Machine-learning estimates, not calculations

a Co₂AlSi₂(011̄1)/YZn(100) stack was studied in estimated r²SCAN+rVV10, where its ideal work of separation (W_sep) equals 2.92 J m-2.
Within estimated r²SCAN+rVV10, a Pr₂O₂S(0001)/SrZn₂P₂(0001) stack is found to have an ideal work of separation (W_sep) of 1.53 J m-2.
Fm-3m BaO(100) on P213 FeSi(100) was studied in estimated r²SCAN+rVV10, where its ideal work of separation (W_sep) equals 1.04 J m-2.
a TbZn(100)/Co₂Si(001) stack was studied in estimated r²SCAN+rVV10, where its ideal work of separation (W_sep) equals 3.68 J m-2.
Within estimated r²SCAN+rVV10, a Gd₂Ti₂O₇(100)/Ba₂ZnBi₂(010) stack is found to have an ideal work of separation (W_sep) of 1.03 J m-2.
Within estimated r²SCAN+rVV10, P42/mnm RuO2(100) on Fd-3m LaMg2(110) is found to have an ideal work of separation (W_sep) of 4.91 J m-2.
Within estimated r²SCAN+rVV10, a SrAg₅(101̄0)/V(100) stack is found to have an ideal work of separation (W_sep) of 2.48 J m-2.
a ZrMo₂(110)/TiAl(110) stack was studied in estimated r²SCAN+rVV10, where its ideal work of separation (W_sep) equals 3.65 J m-2.
a ferroelectric orthorhombic HfO₂(100)/ZrGeO₄(001) stack was studied in estimated r²SCAN+rVV10, where its ideal work of separation (W_sep) equals 2.5 J m-2.
a Pt(100)/PbS(111) stack was studied in estimated r²SCAN+rVV10 (remark: this method failed a lab check: work of separation), where its ideal work of separation (W_sep) equals 1.06 J m-2.
Within estimated r²SCAN+rVV10, Pmn21 TaIrTe4(001) on P21/m ZrTe3(10-1) is found to have an ideal work of separation (W_sep) of 0.33 J m-2.
a ThTe(110)/Ag₃Sn(100) stack was studied in estimated r²SCAN+rVV10, where its ideal work of separation (W_sep) equals 1.52 J m-2.
Within estimated r²SCAN+rVV10, an InTe(110)/PdS(100) stack (remark: this method failed a lab check: work of separation) is found to have an ideal work of separation (W_sep) of 0.99 J m-2.
Within estimated r²SCAN+rVV10, a SrMnO₃(110)/CaTiO₃(001) stack is found to have an ideal work of separation (W_sep) of 2.66 J m-2.
a TaAs(103)/Ca₄Bi₂O(001) stack was studied in estimated r²SCAN+rVV10 (remark: this method failed a lab check: work of separation), where its ideal work of separation (W_sep) equals 0.77 J m-2.
Within estimated r²SCAN+rVV10, a Rh(110)/SrBi₂Ta₂O₉(100) stack (remark: this method failed a lab check: work of separation) is found to have an ideal work of separation (W_sep) of 1.92 J m-2.
a CoGe(110)/NdSe(100) stack was studied in estimated r²SCAN+rVV10, where its ideal work of separation (W_sep) equals 2.03 J m-2.
Within estimated r²SCAN+rVV10, a Ta₂Te₃(201̄)/NdZn(100) stack is found to have an ideal work of separation (W_sep) of 1.54 J m-2.
Within estimated r²SCAN+rVV10, Pm-3m NdHg(110) on Pnma CaTiO3(100) (remark: this method failed a lab check: work of separation) is found to have an ideal work of separation (W_sep) of 1.88 J m-2.
P63/mmc NbSe2(0001) on Fm-3m ErAs(100) was studied in estimated r²SCAN+rVV10, where its ideal work of separation (W_sep) equals 0.81 J m-2.
a WC(101̄0)/CaIn₂P₂(0001) stack was studied in estimated r²SCAN+rVV10 (remark: this method failed a lab check: work of separation), where its ideal work of separation (W_sep) equals 2.3 J m-2.
a ScNi₂(110)/TaB₂(101̄2) stack was studied in estimated r²SCAN+rVV10, where its ideal work of separation (W_sep) equals 4.59 J m-2.
Within estimated r²SCAN+rVV10, a Rh(100)/Ta₄AlC₃(0001) stack is found to have an ideal work of separation (W_sep) of 6.45 J m-2.
P2/c GdTaO4(001) on F-43m GaP(110) was studied in estimated r²SCAN+rVV10, where its ideal work of separation (W_sep) equals 0.69 J m-2.
Within estimated r²SCAN+rVV10, a LaGa₂(0001)/cubic CdS(111)A stack (remark: this method failed a lab check: work of separation) is found to have an ideal work of separation (W_sep) of 2.59 J m-2.
P63/mmc Nb2GaC(0001) on I222 Ag2BaSnS4(100) was studied in estimated r²SCAN+rVV10 (remark: this method failed a lab check: work of separation), where its ideal work of separation (W_sep) equals 2.84 J m-2.
a Cu(100)/YPO₄(110) stack was studied in estimated r²SCAN+rVV10 (remark: this method failed a lab check: work of separation), where its ideal work of separation (W_sep) equals 0.75 J m-2.
Within estimated r²SCAN+rVV10, a Ti₅Si₄(100)/WN(101̄2) stack is found to have an ideal work of separation (W_sep) of 4.55 J m-2.
Fm-3m SnF3(100) on Fd-3m Si(100) was studied in estimated r²SCAN+rVV10, where its ideal work of separation (W_sep) equals 0.96 J m-2.
a Fe₂B(101)/Ni₃Sn₄(100) stack was studied in estimated r²SCAN+rVV10, where its ideal work of separation (W_sep) equals 3.48 J m-2.
a PrPt₂(111)/Ir(111) stack was studied in estimated r²SCAN+rVV10, where its ideal work of separation (W_sep) equals 4.22 J m-2.
Within estimated r²SCAN+rVV10, a Co₂AlSi₂(0001)/Cu(110) stack is found to have an ideal work of separation (W_sep) of 3.04 J m-2.